| Compound | Symmetry | System | Functional | DFT (RPBE) adsorption energy for O* [eV] |
|---|---|---|---|---|
| Sc2MoPt9 | P4/mmm | (100) surface | ML-RPBE | -0.44 |